Predictions of a model fitted to DFT for possibly hypothetical materials.

At the ML-DFT-r2SCAN level, the neutral nitrogen vacancy in triclinic Hf$_2$Ba$_5$N$_6$ (P-1, #2) (N-rich limit) shows a formation energy before relaxation of 3.46 eV.
At the ML-DFT-r2SCAN level, the neutral sulfur vacancy in tetragonal CuSBN (I4$_1$/a, #88) (S-rich limit) shows a formation energy before relaxation of 2.82 eV.
According to ML-DFT-r2SCAN, the neutral silicon vacancy in hexagonal BeHfSi (P6$_3$/mmc, #194) (Si-rich limit) has a formation energy before relaxation of 3.81 eV.
At the ML-DFT-r2SCAN level, a neutral Sr vacancy in Sr4InGa2 (R-3m) (Sr-rich) shows a formation energy before relaxation of 1.93 eV.
At the ML-DFT-r2SCAN level, a neutral Ti vacancy in Po7TiO16 (P1) (Ti-rich) shows a formation energy before relaxation of 16.6 eV.
At the ML-DFT-r2SCAN level, the neutral tantalum vacancy in monoclinic barium metatantalate (P2$_1$/c, #14) (Ta-rich limit) shows a formation energy before relaxation of 20.0 eV.
At the ML-r2SCAN+rVV10 level, the neutral mercury vacancy in tetragonal Hg$_2$TeSe (I-42d, #122) (Hg-rich limit) shows a formation energy before relaxation of 1.87 eV.
At the ML-DFT-r2SCAN level, the neutral zirconium vacancy in orthorhombic Zr$_3$N (C222$_1$, #20) (Zr-rich limit) shows a formation energy before relaxation of 3.73 eV.
At the ML-DFT-r2SCAN level, a neutral S vacancy in AsRb3S4 (I-42m) (S-rich) shows a formation energy before relaxation of 1.62 eV.
According to ML-DFT-r2SCAN, the neutral sulfur vacancy in hexagonal nickel(II) sulfide (P6$_3$/mmc, #194) (S-rich limit) has a formation energy before relaxation of 2.65 eV.
According to ML-DFT-r2SCAN, the neutral magnesium vacancy in orthorhombic MgAuEu (Pnma, #62) (Mg-rich limit) has a formation energy before relaxation of 1.47 eV.
According to ML-DFT-r2SCAN, a neutral Ni vacancy in Ti3InNi6C2 (I4/mmm) (Ni-rich) has a formation energy before relaxation of 1.42 eV.
According to ML-DFT-r2SCAN, the neutral vanadium vacancy in cubic Mo$_7$V (Im-3m, #229) (V-rich limit) has a formation energy before relaxation of 3.81 eV.
According to ML-DFT-r2SCAN, a neutral F vacancy in LaRuF6 (R-3) (F-rich) has a formation energy before relaxation of 5.14 eV.
According to ML-r2SCAN+U, a neutral Ni vacancy in Cr2(NiPt4)(Ni2Pt7) (C2/c) (Ni-rich) has a formation energy before relaxation of 1.31 eV.
According to ML-DFT-r2SCAN, the neutral gold vacancy in tetragonal AuFe$_4$Ti$_5$ (P4/mmm, #123) (Au-rich limit) has a formation energy before relaxation of 1.71 eV.
According to ML-DFT-r2SCAN, a neutral La vacancy in La21Al40 (P31m) (La-rich) has a formation energy before relaxation of 2.43 eV.
According to ML-DFT-r2SCAN, a neutral Er vacancy (VEr) in B$_{2}$C$_{2}$Er (P4/mbm) (Er-rich limit) has a formation energy before relaxation of 4.19 eV.
At the ML-DFT-r2SCAN level, the neutral carbon vacancy in trigonal In$_2$CaC$_2$ (P-3m1, #164) (C-rich limit) shows a formation energy before relaxation of 1.60 eV.
At the ML-DFT-r2SCAN level, the neutral aluminum vacancy in tetragonal AlGaAs$_2$ (P-4m2, #115) (Al-rich limit) shows a formation energy before relaxation of 4.60 eV.
According to ML-DFT-r2SCAN, the neutral scandium vacancy in rhombohedral WSc$_6$O$_{12}$ (R-3, #148) (Sc-rich limit) has a formation energy before relaxation of 15.4 eV.
At the ML-DFT-r2SCAN level, the neutral yttrium vacancy in orthorhombic Y$_6$Ni$_{11}$As$_{15}$Pd (Ibam, #72) (Y-rich limit) shows a formation energy before relaxation of 3.93 eV.
According to ML-r2SCAN+rVV10, a neutral Hg vacancy in Na2Np2ZnHgSe6 (Pm) (Hg-rich) has a formation energy before relaxation of 1.24 eV.
At the ML-DFT-r2SCAN level, the neutral radium vacancy in tetragonal V$_2$CuRaO$_7$ (I4$_1$/acd, #142) (Ra-rich limit) shows a formation energy before relaxation of 10.7 eV.